Surrogate-model predictions

disilicon dinitride oxide in Cmc21, No. 36, Be–Fe complex (Be_{Si}–Fe_{Si}) / ML-HSE06 hybrid DFT (remark: shallow levels aren't counted) / (2-/3-) triple acceptor level above the valence band 3.04 eV
molybdenite (molybdenum disulfide) in P63/mmc, No. 194, Ca–P complex (Ca_{Mo}–P_{Mo}) / surrogate HSE06 hybrid DFT (remark: shallow levels aren't counted) / (-/2-) double acceptor level above the valence band 0.75 eV
gallium nitride, Y–N complex (Y_{Ga}–N_{i}) / ML-predicted HSE06 hybrid DFT (remark: shallow levels aren't counted) / (0/-) acceptor level above the valence band 2.41 eV
HfO2 in Pca21, Sc on Hf's site next to interstitial N / surrogate HSE06 hybrid DFT / complex binding energy (energy cost of separating the pair) for Sc_{Hf}′ + N_{i}••• ⇌ (Sc_{Hf}-N_{i})•• 1.13 eV
α-quartz SiO2 in P3221, Si on O's site next to interstitial Cr / estimated HSE06 hybrid DFT (remark: shallow levels aren't counted) / (4+/2+) transition level below the conduction band 7.1 eV
baddeleyite (zirconia), Y–Zn complex (Y_{Zr}–Zn_{Zr}) / ML-HSE06 hybrid DFT / complex binding energy (energy cost of separating the pair) for Fermi level at the host's own trapped hole's level 0.82 eV
gallium antimonide, interstitial Ar (Ar_{i}) diffusion, neutral charge state / estimated r2SCAN meta-GGA / migration barrier 0.98 eV
diamond (carbon), Cl–vacancy complex (Cl_{C}–Va_{C}) / estimated HSE06 hybrid DFT / complex binding energy (energy cost of separating the pair) for neutral defects 9.95 eV